Output of a DFT surrogate for known or invented materials (not calculations).

V3(O2)F13 (Pnma) by ML-DFT-r2SCAN => E_f -2.67 eV/atom
HfMoNi6 (Pmm2) by ML-DFT-r2SCAN => E_f -0.23 eV/atom